# Approximate values from a learned model for materials that may not exist (not first-principles results)

We ran ML-r²SCAN on orthorhombic Zr₂Cu₂Mg₃ in Cmcm and found that its estimated band gap E_g is 0.00 eV. When tetragonal Ti₃Ge(211) surface in I4̄ is calculated with ML-r2SCAN+rVV10, the E_surf is 2.18 J m⁻². When monoclinic Zn₂Pt₃O₈(111) surface in C2/m (from the bulk band edges) is calculated with ML-r²SCAN, the ionization potential (IP) is 6.40 eV. We ran ML-r²SCAN on CsRbLiPS4 in Pnma and found that its estimated band gap E_g is 3.05 eV. We ran ML-r2SCAN+rVV10 with HSE06 band edges on TiSi2-type RuAl₂(111)/orthorhombic LaYO₃(110) and found that its VBO (RuAl₂ relative to LaYO₃) is 4.15 eV. When a stack with a mixed oxide of barium (75%) and promethium (25%) between amorphous SiO₂ and amorphous HfO₂ is calculated with ML-r²SCAN (remark: a learned potential made the glass; this method failed a lab check; the HfO2 is largely crystalline), the threshold voltage shift is -1.193 V. When glassy 51.8MgO-17.6Al₂O₃-30.6SiO₂ (mol%) is calculated with ML-r²SCAN (remark: a learned potential made the glass), the estimated energy gap including band tails is 4.05 eV. We ran ML-r²SCAN on a neutral lutetium monovacancy in cubic CaLu₂O₄ in Fd3̄m (lutetium-rich environment) and found that its formation energy E_f is 13.92 eV.